Cd2OTe (No. 1) by ML-DFT (r2SCAN) → non-SOC r2SCAN band gap 0.2 eV
C7H9N3S (P21/c) by ML-DFT (r2SCAN) → non-SOC r2SCAN band gap 3.3 eV
K3TlNbO3F3 (I4mm) by ML-DFT (r2SCAN) → non-SOC r2SCAN band gap 2.2 eV
OsMg2H6 (No. 225) by ML-DFT (r2SCAN) → non-SOC r2SCAN band gap 3.8 eV
C6H16Cl2O10Te2Si2 (No. 2) by ML-DFT (r2SCAN) → non-SOC r2SCAN band gap 4.5 eV
Co11H11F5O3P (No. 2) by ML-DFT (r2SCAN) → non-SOC r2SCAN band gap 0.9 eV
ordered Ga2Si1.5Ge1.5N6 (No. 81) by ML-DFT (r2SCAN) → non-SOC r2SCAN band gap 3.3 eV
SrAlIn6AgO4F16 (P21/c) by ML-DFT (r2SCAN) → non-SOC r2SCAN band gap 1.6 eV
NiZnLa2O6 (No. 12) by ML-DFT (r2SCAN) → non-SOC r2SCAN band gap 1.0 eV
Mo6H4PuF3N2Se (No. 2) by ML-DFT (r2SCAN) → non-SOC r2SCAN band gap 0.5 eV
CsGeO(NO4) (Pna21) by ML-DFT (r2SCAN) → non-SOC r2SCAN band gap 3.5 eV
MgNa6Rb5Br13 (No. 2) by ML-DFT (r2SCAN) → non-SOC r2SCAN band gap 4.7 eV
sodium cadmium phosphate (No. 62) by ML-DFT (r2SCAN) → non-SOC r2SCAN band gap 3.7 eV
Se19H16Br4O (No. 9) by ML-DFT (r2SCAN) → non-SOC r2SCAN band gap 2.0 eV
C6H12N2O4Pd (No. 12) by ML-DFT (r2SCAN) → non-SOC r2SCAN band gap 3.0 eV
SnGe2O4 (No. 15) by ML-DFT (r2SCAN) → non-SOC r2SCAN band gap 2.1 eV